Task: estimate the ML-r²SCAN+rVV10 with HSE06 band edges result for Re(0001) on top of zinc blende-type BN(110).
Answer: electron barrier 3.22 eV

Task: estimate the ML-r²SCAN+rVV10 with HSE06 band edges result for Au(111) on top of Nb2O5(100).
Answer: electron barrier 0.48 eV